# Approximate values from a learned model for known or invented materials (not first-principles results)

When a-As<sub>15</sub>Sb<sub>11</sub>Se<sub>74</sub> is calculated with ML-r²SCAN+D3 (remark: a learned potential made the glass), the predicted gap without tail states is 1.35 eV.
When Zr<sub>3</sub>As<sub>4</sub>Zn<sub>2</sub>Ge<sub>2</sub> (space group #71) is calculated with ML-DFT (r2SCAN), the resistivity at 300 K is 33.3 μΩ cm.
When the beryllium zinc tungsten nitride Be<sub>2</sub>ZnWN<sub>4</sub> (space group #121) is calculated with ML-hybrid DFT (HSE06), the predicted band gap is 3.66 eV.
When Pb3Se2S (space group P3m1) is calculated with ML-hybrid DFT (HSE06), the predicted band gap is 0.84 eV.
When amorphous Si52La44Sc4 oxide is calculated with ML-DFT (r2SCAN) (remark: a learned potential made the glass), the predicted gap with tail states is 4.55 eV.
When a-La<sub>0.55</sub>Al<sub>0.34</sub>Si<sub>0.11</sub>O<sub>1.555</sub> is calculated with ML-DFT (r2SCAN) (remark: a learned potential made the glass), the predicted gap with tail states is 4.17 eV.
We ran ML-hybrid DFT (HSE06) on Nb on Sn's site in SnO2 (space group Pbcn) (remark: further charges may be stable) and found that its transition level above valence band (+1/0) is 3.08 eV.
We ran ML-DFT (r2SCAN) on Lu3Rh on amorphous Al2O3 (remark: a learned potential made the glass) and found that its unrelaxed work of separation is 3.54 J/m².
When Ge2Pb2Bi3P (space group C2) is calculated with ML-r²SCAN+rVV10, the energy of formation is 0.11 eV per atom.
When the Sr<sub>2</sub>Mg<sub>2</sub>Cd<sub>2</sub>Te<sub>3</sub>S<sub>3</sub>(001) surface (space group #2) is calculated with ML-RPBE, the adsorption energy of N by RPBE is 2.01 eV.
When copper zinc germanium sulfide (110) grown on strontium sulfide (100) is calculated with ML-r²SCAN+rVV10 with HSE06 band edges, the valence offset (film less substrate) is 0.35 eV.
When a rubidium vacancy (V<sub>Rb</sub>) in Rb<sub>3</sub>Ca<sub>2</sub>SbO<sub>6</sub> (space group #12) (Δμ at the growth limit of lowest defect ΔH<sub>f</sub>) is calculated with ML-r²SCAN with HSE06 band edges (remark: further charges may be stable), the formation energy with Fermi level in mid gap is -0.02 eV.
We ran ML-DFT (r2SCAN) on LiAl4O5(OH)3 (space group P21/m) and found that its mean lattice thermal conductivity with one isotope of each element at 300 K by the Boltzmann equation in r2SCAN is 13.3 W/(m K).
We ran ML-DFT (r2SCAN) on the MgBe<sub>3</sub>Pd<sub>4</sub>W<sub>8</sub>O<sub>32</sub>(120) surface (space group #84) and found that its ionization potential is 6.60 eV.
We ran ML-r²SCAN+rVV10 on Fm-3m LaS(100) on I41/amd LuPO4(110) (remark: this method failed a lab check) and found that its work of separation is 0.67 J/m².
We ran ML-r²SCAN+rVV10 on C12H13N3O4S (space group P-1) and found that its hole mass is 10.1 m_e.